ML-r2SCAN+rVV10 with HSE06 band edges gives AgInS2 (101) on top of ZrOS (110) a VBO (AgInS2 relative to ZrOS) of 0.99 eV.

ML-r2SCAN+rVV10 with HSE06 band edges gives PrOCl (001) on top of Cu2CdSiTe4 (001) (remark: 4f levels left out) a VBO (PrOCl relative to Cu2CdSiTe4) of -3.22 eV.

ML-r2SCAN+rVV10 with HSE06 band edges gives P4/nmm NdSF(001) on P-43m Cu3NbSe4(100) (remark: 4f levels left out) a VBO (NdSF relative to Cu3NbSe4) of -1.12 eV.

ML-r2SCAN+rVV10 with HSE06 band edges gives Cm ScAl3N4(010) [wurtzite (11-20)] on Pnma TlF3(010) a VBO (ScAl3N4 relative to TlF3) of 2.50 eV.